{"formula": "Sr2AlRhO6", "sg": "No. 160", "xc": "ML-r²SCAN", "bulk modulus B_0 [GPa]": 170}
{"formula": "In2Se5", "sg": "Cc", "xc": "ML-r2SCAN+rVV10", "average electron effective mass [m₀]": 0.32}
{"formula": "FeScGaIrO6", "sg": "No. 156", "xc": "ML-r²SCAN", "hole mass [m₀]": 5.1}
{"formula": "Ta6Fe3NiIr5O29", "sg": "No. 65", "xc": "ML-r2SCAN+U", "shear elastic modulus [GPa]": 93}